# Surrogate-model predictions for possibly hypothetical materials (not first-principles results)

At the ML-RPBE level, the (0001) surface of Fe2Nb15O32 (R-3) shows a RPBE-calculated adsorption energy E_ads for CO of -0.95 eV.

According to ML-DFT-PBEsol, Pt4ZnSi3 (Pm) has an E_form of -0.71 eV atom⁻¹.